These calculated values have been blurred a little, so none is exact

When the 1NN complex of the N interstitial with an extra N atom between lattice sites in 4H-SiC is calculated with approximate HSE06 (remark: N_i can rearrange into a lower defect), the pair binding energy for a Fermi level at the conduction band's bottom is 0.68 eV. When the first-neighbour pair formed by a single Al atom replacing Hf and a vacancy on the O sublattice in monoclinic HfO2 is calculated with approximate HSE06, the binding energy of the complex formed via Al_Hf(0) + v_O(+2) → Al_Hf–v_O(+2) is 1.03 eV. We ran approximate HSE06 on C at a site normally held by O next to Si at a site normally held by Ga in beta-Ga2O3 (C2/m) and found that its E_C − ε(0/-1) is 0.57 eV. When a single Si atom replacing Al and one Mg atom in place of a host Al atom on neighbouring sites in θ-Al2O3 is calculated with approximate HSE06, the transition level for +1/0 relative to the VBM is 0.47 eV.